These calculated values have been blurred a little, so none is exact.

The approximate r2SCAN meta-GGA result for the activation energy of diffusion of the Zn–vacancy pair moving on the Pt sublattice in Pt (platinum) (Fm-3m, fcc) is 1.89 eV.
The approximate r2SCAN meta-GGA number for the ΔE relative to the closest pair (lowest found, q = -2, d = 4.2 Å) of Ga on Hf's site next to N on O's site in HfZrO4 (Pc, an ordered alloy) is -0.12 eV.
Using approximate r2SCAN meta-GGA, we find that the segregation energy normalised per defect for the Ru (10-15) grain boundary with S at interstitial site 2 is about -2.4 eV.
[approximate HSE06 + SOC] The band offset CBM(second layer) − CBM(first layer) for the interface of InAs with In0.6875Al0.3125As0.75Sb0.25 grown on InAs(110) is 0.77 eV.
[approximate HSE06 + SOC] The change in electron Schottky barrier height for B for Si in plane 1 (site 4, with 3 Ti and 3 Si as neighbours) at a contact of amorphous Ti0.50Si0.50 on Si, sample 13 is 0.17 eV.
For the Ge_Al–F_O complex in corundum (aluminum(III) oxide), approximate HSE06 hybrid DFT gives the metastable (1-/0) level's depth below the conduction band minimum as about 0.39 eV.
The approximate r2SCAN meta-GGA data give the unrelaxed work of separation for largely disordered Tc3Sr on amorphous Al2O3 with 4.5 O/nm² between them (remark: a learned potential made the glass) as 3.00 J m-2.
Using approximate r2SCAN meta-GGA, we find that the interfacial segregation energy (Ge bulk reference) for Sb in place of Ge at the interface of GaAs on Ge(001) (0.78×10¹⁴ per cm²) is -0.03 eV.
